Rough figures, taken from calculations and perturbed at random.

Approximate DFT (r2SCAN) | Sb in place of N at the interface of AlN on GaN(0001) (2.85×10¹⁴ per cm²) | partitioning energy (bulk AlN minus bulk GaN) | about 2.07 eV
The highest solute-jump saddle-point energy Esp for vacancy-mediated Mo diffusion on the Ru sublattice in hcp ruthenium metal, according to approximate DFT (r2SCAN), is 1.77 eV.
We consider the antimony dopant replacing silicon at site 3 of atomic plane 4 (coordinated by 4 Si) at the interface between silicon and amorphous Ni0.50Si0.50, sample 4, for which the approximate r²SCAN (VASP, relaxed) dopant segregation energy referenced to the bulk is about -0.71 eV.
With approximate hybrid DFT (HSE06), the pairing energy (neutral pair from neutral constituents, energy released on pairing) for a substitutional P impurity at the Ge site neighboring a substitutional P impurity at the Ge site (P_Ge–P_Ge) in zinc-blende SiGe (F-43m, cubic, ordered arrangement of the alloy atoms) (remark: P_Ge–P_Ge(0) can rearrange into a lower defect; P_Ge–P_Ge can rearrange into a lower defect) is about 0.19 eV.
Here the strongest segregation energy for Ni alloyed with Ti (T = 900 K) is given by approximate DFT (r2SCAN) as -0.7 eV.
Approximate DFT (r2SCAN) predicts the E_seg per defect for the Σ17(410) Mo GB with O_i at site 1 and S_Mo at the tight site to be about -2.1 eV.
According to approximate hybrid DFT (HSE06), the pairing energy (EF at the CBM, energy released on pairing) for a missing Zr atom neighboring a missing O atom (v_Zr–v_O) in m-zirconium oxide (remark: v_Zr can rearrange into a lower defect) equals 0.57 eV.
Based on approximate DFT (r2SCAN), the metastable acceptor level (-/0) above Ev for the H interstitial neighboring a missing O atom (H_i–v_O) in dicopper oxide (Cu2O) (Pn-3m, cubic) is estimated at 1.41 eV.
Approximate DFT (r2SCAN) | largely disordered BeZn on a HfO2 substrate, with 7 O/nm² at the interface (remark: a learned potential made the glass) | unrelaxed work of separation | 5.03 J/m^2
Entry for WSe2(0001) contacted by Pd7Se2(001) (remark: this method failed a lab check: a barrier's change between two metals on one substrate): approximate r²SCAN+rVV10 with HSE06 band edges p-type Schottky barrier = 0.32 eV.
For a system consisting of a substitutional Mg impurity at the Al site neighboring a substitutional F impurity at the O site (Mg_Al–F_O) in rhombohedral lanthanum aluminum oxide, the approximate hybrid DFT (HSE06) donor level (0/+) above Ev is 0.2 eV.
For the pairing energy (In_Ga[0] + S_O[4+] -> (In_Ga-S_O)[4+], energy released on pairing) for a substitutional S impurity at the O site neighboring a substitutional In impurity at the Ga site (S_O–In_Ga) in monoclinic gallia (remark: In_Ga–S_O(+4) may not be converged; S_O(+4) may not be converged; the host may rearrange around S_O(+4)), the approximate hybrid DFT (HSE06) value is 0.08 eV.
For single-layer PtSe2 in contact with Ag(110) (remark: this method failed a lab check: a barrier's change between two contacts, against spectra), the approximate r²SCAN+rVV10 with HSE06 band edges p-type Schottky barrier is about 0.98 eV.
This section concerns a substitutional S impurity at the N site neighboring a substitutional Ga impurity at the Al site (S_N–Ga_Al) in wurtzite aluminium nitride, whose pairing energy (neutral pair from neutral constituents, energy released on pairing) in approximate hybrid DFT (HSE06) is about 0.32 eV.
